Machine-learning estimates.

[ML-r²SCAN+rVV10 with HSE06 band edges] monoclinic ZnWO₄(110)/tetragonal PbTiO₃(210) heterojunction: valence offset (film less substrate) = -1.90 eV
[ML-r²SCAN+rVV10 with HSE06 band edges] cubic Pt(100) on top of Pb₃V₂O₈(011̄5) [R3̄m], coincidence cell 2 (remark: this method failed a lab check): electron barrier = 1.65 eV
[ML-r2SCAN meta-GGA] ScCdIn5As4Se4 in Fddd: bulk modulus = 55 GPa
[ML-r2SCAN meta-GGA] Pu2Co3Si in P63/mmc: energy of formation = -0.32 eV/atom
[ML-r²SCAN+rVV10] a-Si₀.₇₈Al₀.₁₇Li₀.₀₅O₀.₇₃₆N₀.₇₃₆ (remark: a learned potential made the glass): density = 2.79 g/cm³
[ML-r²SCAN+rVV10] LuOBr in R3̄m, (101̄7) surface: ionization energy = 6.71 eV
[ML-r²SCAN+rVV10] Na₄(NdH₄)₃Br in I4̄2m: energy of formation = -0.63 eV/atom
[ML-r²SCAN+rVV10] trigonal Mg₃Nb₆O₁₁(011̄2)/hexagonal SrPd₅(101̄0) stack (remark: this method failed a lab check): work of separation = 2.60 J/m²
[ML-r²SCAN+rVV10] a-Hf₀.₆Mg₀.₄O₀.₆₈₇N₀.₆₀₉ (remark: a learned potential made the glass): density = 7.78 g/cm³
[ML-r²SCAN+rVV10 with HSE06 band edges] rhombohedral InF₃(011̄2)/tetragonal CuGaSe₂(110) heterojunction: valence offset (film less substrate) = -5.11 eV
[ML-r²SCAN+rVV10 with HSE06 band edges] hexagonal Zn(0001) on top of rhombohedral Ba₃V₂O₈(0001) (remark: this method failed a lab check): electron barrier = 1.84 eV
[ML-r²SCAN with HSE06 band edges] SbAsTe₃ in R3m, vacancy on the Te sublattice, in the growth that favours it most (remark: further charges may be stable): formation energy with Fermi level in mid gap = 1.13 eV
[ML-r²SCAN+rVV10] Cs₂Sr₂BiSb in P4mm: mean electron mass = 0.242 m_e
[ML-r²SCAN with HSE06's shift] amorphous 48.1Ta₂O₅–51.9BaO (mol%) (remark: a learned potential made the glass; this method failed a lab check): estimated Tauc gap = 5.07 eV
[ML-r²SCAN+rVV10] amorphous Si65Ge24P11 oxide (remark: a learned potential made the glass): Young's modulus = 60 GPa
[ML-r2SCAN meta-GGA] In₂Ir in Cmcm, (131) surface: work function = 4.39 eV
[ML-r2SCAN meta-GGA] Cs₄BaSrSe₄ in P2₁2₁2₁: shear modulus = 6.0 GPa
[ML-DD-RSH-CAM] Ag₂GaAlS₄ in I4̄, Cr incorporated on the Ga sublattice (remark: further charges may be stable): transition level above valence band (0/-1) = 1.66 eV
[ML-r²SCAN+rVV10] CsBa₃(CN₂)(N₃)F₄ in P2₁2₁2: energy of formation = -2.15 eV/atom
[ML-r2SCAN meta-GGA] Ca₃Ac₂Zn₃Cu₃Pt₉ in P1: estimated band gap = 0.00 eV
[ML-r2SCAN meta-GGA] crystalline Hf3MoN4 on amorphous HfO2 (remark: a learned potential made the glass; this method failed a lab check): effective work function = 3.70 eV
[ML-r²SCAN+rVV10] Sb(0001) on V-ended V3Si(001) (A15 structure) (remark: this method failed a lab check): work of separation = 2.02 J/m²
[ML-r2SCAN meta-GGA] Ga2AgB3 in P-3m1, (0001) surface: work function = 4.19 eV
[ML-r²SCAN+rVV10] CsLa₂CuTe₂Se₂ in P3m1, neutral vacancy on the Te sublattice, Te-rich: defect formation energy = 3.79 eV